ML-r²SCAN predicts that V3Sb4 [No. 12] has a vibrational contribution to the free energy at 100 K of 25.3 meV per atom.